Estimates, from a fitted model

At ambient conditions the ML-estimated elastic constant C11 of cubic Si0.24Ir3.76 (Pm-3m) is 482 GPa.
SeF6 datasheet
ML-estimated elastic constant C11 (typ.): 4.19 GPa